Surrogate-model predictions

- Hf<sub>2</sub>Si(101) [I4/mcm]/RbNdO<sub>2</sub>(10-14) [R-3m] interface: ML-estimated r²SCAN+rVV10 (remark: this method failed a lab check: work of separation) work of separation 1.2 J/m²
- V<sub>8</sub>N(110) [P4<sub>2</sub>/mnm]/VH<sub>2</sub>(110) [Fm-3m] interface: ML-estimated r²SCAN+rVV10 work of separation 4.5 J/m²
- P63mc InN(0001)B on R3m InSe(0001): ML-estimated r²SCAN+rVV10 work of separation 0.4 J/m²
- Nb(110) on ZnO(11−20) (wurtzite structure): ML-estimated r²SCAN+rVV10 (remark: this method failed a lab check: a work of adhesion's change between two substrates) work of separation 2.5 J/m²
- Rh(001) on matlockite-type LaOCl(001): ML-estimated r²SCAN+rVV10 (remark: this method failed a lab check: a work of adhesion's change between two substrates) work of separation 0.9 J/m²
- Ru(0001) [P6<sub>3</sub>/mmc]/Os(10-10) [P6<sub>3</sub>/mmc] interface: ML-estimated r²SCAN+rVV10 work of separation 5.7 J/m²
- P6/mmm YSi2(10-11) on P3221 SiO2(10-10): ML-estimated r²SCAN+rVV10 (remark: this method failed a lab check: work of separation) work of separation 2.3 J/m²
- P-6m2 WC(10-11) on Fd-3m Si(100): ML-estimated r²SCAN+rVV10 (remark: this method failed a lab check: work of separation) work of separation 3.5 J/m²
- WB(001) [I4<sub>1</sub>/amd]/CoSn<sub>2</sub>(101) [I4/mcm] interface: ML-estimated r²SCAN+rVV10 work of separation 2.4 J/m²
- TaMoN(001) [P4/nmm]/BP(110) [F-43m] interface: ML-estimated r²SCAN+rVV10 (remark: this method failed a lab check: work of separation) work of separation 1.5 J/m²
- P4/mmm TiAlN2(001) [rock salt (100)] on Fm-3m Co2FeAl(100): ML-estimated r²SCAN+rVV10 work of separation 5.1 J/m²
- InI(010) [Cmcm]/CaO(100) [Fm-3m] interface: ML-estimated r²SCAN+rVV10 work of separation 0.4 J/m²
- As<sub>2</sub>Se<sub>3</sub>(010) [P2<sub>1</sub>/c]/GeTe(110) [Fm-3m] interface: ML-estimated r²SCAN+rVV10 work of separation 0.4 J/m²
- PtSe<sub>2</sub>(0001) [P-3m1]/SiC<sub>2</sub>N<sub>4</sub>(110) [Pn-3m] interface: ML-estimated r²SCAN+rVV10 (remark: this method failed a lab check: work of separation) work of separation 0.2 J/m²
- BaNb<sub>7</sub>O<sub>9</sub>(001) [P4/mmm]/CoSn(10-10) [P6/mmm] interface: ML-estimated r²SCAN+rVV10 work of separation 1.3 J/m²
- TiSi<sub>2</sub>(010) [Fddd]/Ti<sub>3</sub>AlN(100) [Pm-3m] interface: ML-estimated r²SCAN+rVV10 work of separation 2.7 J/m²
- I4/mmm TiAl3(101) on Pm-3m Cu3Au(111): ML-estimated r²SCAN+rVV10 work of separation 3.3 J/m²
- Tm(10-10) [P6<sub>3</sub>/mmc]/AlP(110) [F-43m] interface: ML-estimated r²SCAN+rVV10 (remark: this method failed a lab check: work of separation) work of separation 2.4 J/m²
- Pd<sub>4</sub>S(110) [P-42<sub>1</sub>c]/Gd<sub>3</sub>GaO<sub>6</sub>(110) [Cmc2<sub>1</sub>] interface: ML-estimated r²SCAN+rVV10 (remark: this method failed a lab check: work of separation) work of separation 1.9 J/m²
- BaMoO<sub>4</sub>(001) [I4<sub>1</sub>/a]/Rb<sub>2</sub>S(110) [Fm-3m] interface: ML-estimated r²SCAN+rVV10 work of separation 0.4 J/m²
- Ce(001) on YAlO3(001) (orthorhombic perovskite structure): ML-estimated r²SCAN+rVV10 (remark: this method failed a lab check: a work of adhesion's change between two substrates) work of separation 1.9 J/m²
- Zn<sub>3</sub>P<sub>2</sub>(001) [P4<sub>2</sub>/nmc]/CaZrO<sub>3</sub>(010) [Pnma] interface: ML-estimated r²SCAN+rVV10 work of separation 1 J/m²
- ZrRh<sub>3</sub>(110) [Pm-3m]/SrF<sub>2</sub>(110) [Fm-3m] interface: ML-estimated r²SCAN+rVV10 (remark: this method failed a lab check: work of separation) work of separation 1.4 J/m²
- As(0001) [R-3m]/ZrSi(010) [Cmcm] interface: ML-estimated r²SCAN+rVV10 work of separation 0.7 J/m²